- orthorhombic La2USe5 (lanthanum uranium selenide) (space group Pnma): ML-r2SCAN+rVV10 electron effective mass m* 1.6 mₑ
- rhombohedral ordered In1.5Ga0.5O3 (space group R-3), silicon-on-gallium substitution: ML-r2SCAN with HSE06 band edges (remark: further charges may be stable) (1+/0) donor level above the valence band 2.9 eV
- TiTe2/TiS3 monolayer contact: ML-r2SCAN+rVV10 with HSE06 band edges (remark: this method failed a lab check) electron barrier height 0.4 eV
- RuAl(110) on W-ended W2B(001) (CuAl2 structure): ML-r2SCAN+rVV10 (remark: this method failed a lab check) work of separation (WoS) 5.4 J m⁻²
- chalcopyrite In0.5Ga0.5Sb(101) surface: ML-DFT-r2SCAN surface energy per unit area 0.6 J m⁻²
- HgTeF6 (space group P-31c): ML-DFT-HSE06 predicted E_gap 2.7 eV
- Ir(111) on KTaO3(110) (cubic perovskite structure): ML-r2SCAN+rVV10 (remark: this method failed a lab check) work of separation (WoS) 1.0 J m⁻²
- MgSc2S4 (space group Imma), Ni on Sc's site: ML-DD-RSH-CAM (remark: further charges may be stable) acceptor ionization energy (0/1-) 0.6 eV
- rhombohedral Bi6SeO12 (space group R-3), lead-on-bismuth substitution: ML-DFT-HSE06 (remark: further charges may be stable) acceptor ionization energy (0/1-) 0.9 eV
- GaN(000-1) covered by VPt2: ML-r2SCAN with HSE06 band edges (remark: this method failed a lab check) electron barrier height 1.0 eV
- PbAs4O12 (space group R-3): ML-DFT-HSE06 predicted E_gap 2.9 eV
- film of fcc Ni(110) on rhombohedral MgCN2(01-12): ML-r2SCAN+rVV10 (remark: this method failed a lab check) work of interfacial separation 1.1 J m⁻²
- ZrMn6Ge6 (space group P6/mmm): ML-r2SCAN, quasi-harmonic to first order r²SCAN orientation-averaged coefficient of linear thermal expansion at 300 K 12 ppm/K
- a-As–Te–Se (9 at.% As, 25 at.% Te and 66 at.% Se): ML-r2SCAN+D3 (remark: a learned potential made the glass) formation energy per atom 0.1 eV per atom
- orthorhombic SnAl2S4 (tin aluminum sulfide) (space group Pnma): ML-DFT-r2SCAN electron effective mass m* 0.7 mₑ
- monoclinic La2Si2O7 (space group C2/m), nitrogen-on-oxygen substitution: ML-DFT-HSE06 (remark: further charges may be stable) (1+/0) donor level above the valence band 1.2 eV